Estimates from a network trained on simulations for known or invented materials (not first-principles results):

Q: What does ML-r2SCAN give for orthorhombic Y6Zn28Cu10Pd3Au9 (Cmm2)?
A: The bulk modulus B is 114 GPa.

Q: What does ML-r2SCAN give for orthorhombic La2ZnCu3 (Pmm2)?
A: The bulk modulus B is 66 GPa.

Q: What does ML-r2SCAN give for MgZn2-type ZrRu2?
A: The bulk modulus B is 235 GPa.

Q: What does ML-r2SCAN+rVV10 give for monoclinic V16Mo16O87Se (Cm)?
A: The bulk modulus B is 47 GPa.

Task: estimate the ML-r2SCAN result for La4Cu2SnGeAu2 (P4/mbm).
Answer: bulk modulus B 70 GPa

Q: What does ML-r2SCAN give for Zn14Cu18SiSn14 (P1)?
A: The bulk modulus B is 93 GPa.

Task: estimate the ML-r2SCAN result for cubic Co2Re9PtO3 (I-43m).
Answer: bulk modulus B 306 GPa

Q: What does ML-r2SCAN+rVV10 give for tetragonal K3Sc3Zn3Pt2Se11 (I-42d)?
A: The bulk modulus B is 38 GPa.

Task: estimate the ML-r2SCAN result for trigonal Ag6Te2O9 (P3m1).
Answer: bulk modulus B 79 GPa

Task: estimate the ML-r2SCAN result for orthorhombic Mn4OIn (Cmmm).
Answer: bulk modulus B 89 GPa

Task: estimate the ML-r2SCAN result for tetragonal CoNi6Rh (P4/mmm).
Answer: bulk modulus B 219 GPa

Q: What does ML-r2SCAN give for tetragonal K3Cr6Ge5S12 (I4/mmm)?
A: The bulk modulus B is 45 GPa.

Task: estimate the ML-r2SCAN+rVV10 result for orthorhombic Th3ReC4 (Pmmm).
Answer: bulk modulus B 180 GPa

Task: estimate the ML-r2SCAN result for Li6Cu2Sb (Cmmm).
Answer: bulk modulus B 34 GPa

Task: estimate the ML-r2SCAN+rVV10 result for Cs2LaNdHg2Te3Se3 (P3m1).
Answer: bulk modulus B 30 GPa

Q: What does ML-r2SCAN give for orthorhombic Pt2GeAs (Pmn2_1)?
A: The bulk modulus B is 154 GPa.

Q: What does ML-r2SCAN+rVV10 give for CuHg2Cl6 (P-31m)?
A: The bulk modulus B is 24 GPa.

Q: What does ML-r2SCAN+U give for orthorhombic Ba2CoTaO6 (Immm)?
A: The bulk modulus B is 156 GPa.

Task: estimate the ML-r2SCAN+U result for monoclinic AgNiMo4O12 (C2/c).
Answer: bulk modulus B 95 GPa

Task: estimate the ML-r2SCAN result for cubic La31Nb (Fm-3m).
Answer: bulk modulus B 23 GPa

Task: estimate the ML-r2SCAN result for Pt4Cu2N (Fd-3m).
Answer: bulk modulus B 234 GPa

Task: estimate the ML-PBEsol result for tetragonal GaGeSe (P4/nmm).
Answer: bulk modulus B 33 GPa

Task: estimate the ML-r2SCAN result for cubic Cu4AgZn (F-43m).
Answer: bulk modulus B 136 GPa

Q: What does ML-r2SCAN+rVV10 give for Ca3ZnS4 (I4/mmm)?
A: The bulk modulus B is 68 GPa.

Task: estimate the ML-r2SCAN result for NdCaGa2Ge2 (P63/mmc).
Answer: bulk modulus B 65 GPa

Q: What does ML-r2SCAN+rVV10 give for MnAlF6 (R-3)?
A: The bulk modulus B is 40 GPa.

Task: estimate the ML-r2SCAN result for hexagonal Cu2GaGe2 (P-6).
Answer: bulk modulus B 93 GPa

Q: What does ML-r2SCAN+U give for tetragonal CuNi3O4 (I4/mcm)?
A: The bulk modulus B is 200 GPa.

Q: What does ML-r2SCAN give for monoclinic Mo2PdZn (Cm)?
A: The bulk modulus B is 205 GPa.

Task: estimate the ML-r2SCAN result for Pd7PtCu4 (P-1).
Answer: bulk modulus B 182 GPa

Q: What does ML-r2SCAN give for monoclinic LaScBN3 (Cc)?
A: The bulk modulus B is 143 GPa.

Task: estimate the ML-r2SCAN+U result for triclinic MnVAs2O6 (P-1).
Answer: bulk modulus B 57 GPa